# Predictions of a model fitted to DFT for materials that may not exist (not calculations)

hexagonal Ag2V2Te3 (P63/mmc)
functional: ML-HSE06
estimated Eg: 1.44 eV

orthorhombic PdGeSe3 (Pmma)
functional: ML-HSE06 with spin-orbit coupling
estimated Eg: 1.24 eV

GdCu4Al8 (I4/mmm)
functional: ML-PBEsol
G-modulus: 73 GPa

monoclinic PdSe2 (P21/c)
functional: ML-r2SCAN+rVV10
remark: without LO-TO splitting
highest-frequency Γ mode without LO–TO splitting: 264 cm⁻¹

amorphous Ge28Ga6Si4Te48Se14
functional: ML-r2SCAN+D3
remark: a learned potential made the glass
estimated band gap (tail states excluded): 1.08 eV

amorphous Si68Sc32 oxide
functional: ML-r²SCAN
remark: a learned potential made the glass
formation energy E_f: -3.12 eV atom⁻¹

cubic Na2S (111)/loellingite FeAs2 (010) interface
functional: ML-r2SCAN+rVV10 with HSE06 band edges
VBO (Na2S relative to FeAs2): 0.08 eV

(In2O3)0.482(Al2O3)0.272(SnO2)0.246 glass
functional: ML-r²SCAN
remark: a learned potential made the glass
εs: 13.7